Estimates, from a fitted model

For each compound: ML-estimated Debye characteristic temperature [K]; ML-estimated atomic volume [Å³]; ML-estimated formation energy [eV/atom]; ML-estimated bulk modulus [GPa]; ML-estimated temperature of fusion [K]
Rb2MgH12Se2O14, 299, 11.71, -1.3, 22, 584
Na2Fe2Bi2N, 194, 20.4, -0.18, 45, 892
Al2Ge4O11, 433, 13.25, -2.4, 56, 1419
CaTcBr2C2O3, 189, 21.3, -1.3, 17, 838
Zr3Se2S8, 273, 21.4, -1.5, 43, 1382
La3Pd4, 175, 23.1, -0.9, 77, 1280
NbGeH, 471, 12.24, -0.38, 150, 1443
LaNi4Sb12, 271, 23.0, -0.32, 90, 1183
Tm0.99Tb0.01AgSn, 268, 23.0, -0.57, 75, 1571
HfSb3, 242, 25.1, -0.44, 80, 1441
Nb0.8Co0.3Ni0.7Sb, 312, 17.88, -0.36, 130, 1466
ZnMn2Sb2, 230, 23.4, -0.16, 43, 1062
LaSmSe2O (P4/nmm), 248, 23.1, -2.8, 75, 1832
KLa2As2, 208, 30.6, -1.3, 43, 1726
SrCu2As1.88Sb0.12 (I4/mmm), 248, 19.14, -0.58, 64, 1288
As0.55Sb1.45O3, 246, 16.44, -1.4, 25, 806
ordered Hf0.625Ti0.375, 249, 20.7, -0.03, 100, 1964
YFe3Si2, 498, 14.28, -0.52, 150, 1704
Sr2Co2Al(SeO)2, 273, 17.20, -1.9, 71, 1624
ScCu2Co2C, 362, 11.89, -0.22, 170, 1345
Ba0.85In3.96S0.04Ge12, 228, 22.7, -0.08, 56, 785
Si2Sn5P, 245, 26.4, -0.02, 57, 698
Ni0.9Mn0.1S2, 403, 15.94, -0.45, 80, 1178
Ge0.82Sn0.18S, 254, 21.8, -0.38, 35, 832